Learned estimates of DFT results for real and hypothetical materials:

F24 Pt1 Tc3 Zn4 (I4/mcm) by ML-r2SCAN meta-GGA (remark: without LO-TO splitting) -> top zone-centre optical mode 696 cm⁻¹
face-centered cubic Pb(111) contact on rhombohedral B6P(10-11) by ML-r2SCAN+rVV10 with HSE06 band edges (remark: this method failed a lab check) -> φ_Bn 1.75 eV
La3 S1 (Cmcm), (001) facet by ML-r2SCAN meta-GGA -> surface energy 0.77 J/m^2
Hf1 O6 Pt2 (Pmn21), N_{O} by ML-r2SCAN with HSE06 band edges (remark: further charges may be stable) -> trap level E_t − E_v (0/-) 1.96 eV
amorphous Nb–Y–Al–O–N (17.2 at.% Nb, 16.1 at.% Y, 1.8 at.% Al, 55.2 at.% O and 9.7 at.% N) by ML-r2SCAN+rVV10 (remark: a learned potential made the glass) -> ΔE_form -3.11 eV per atom
C1 Ge36 Si9 Sr3 (R3m), V_{Si}^{0}, Si-rich limit by ML-r2SCAN meta-GGA -> formation enthalpy 2.09 eV
crystalline W3Al deposited on a-Al2O3, interfacial oxygen 4.5 nm⁻² by ML-r2SCAN meta-GGA (remark: a learned potential made the glass; this method failed a lab check) -> effective metal work function 4.42 eV
Nb1 Ni1 Rh1 (Imm2) by ML-r2SCAN meta-GGA -> bulk elastic modulus 234 GPa
CeYbSe3 (Cmcm) by ML-r2SCAN+rVV10 -> bulk elastic modulus 63 GPa
Al3 F15 Mg1 O2 P2 (P-1) by ML-r2SCAN+rVV10 -> shear modulus of elasticity 35.9 GPa
amorphous Zn–Si–O–N (47.1 at.% Zn, 5.8 at.% Si, 23.5 at.% O and 23.5 at.% N) by ML-r2SCAN+rVV10 (remark: a learned potential made the glass) -> Young's modulus E 104 GPa
L12 ScRh3(100) deposited on monoclinic NbSe3(10-1) by ML-r2SCAN+rVV10 (remark: this method failed a lab check) -> W_sep 2.13 J/m^2
Bi4 Gd4 S13 Sr1 (C2/m) by ML-HSE06 hybrid DFT -> estimated bandgap 2.33 eV
C6H8CaN2O8S2 (P-1) by ML-r2SCAN meta-GGA -> ΔH_f -0.84 eV per atom
Ba1 Cu1 K1 Se4 Sn1 (I222), V_{Cu}^{0}, Cu-rich limit by ML-r2SCAN meta-GGA -> formation enthalpy 0.42 eV
Bi2 Mn1 S4 (Pm) by ML-r2SCAN+rVV10 -> estimated bandgap 1.11 eV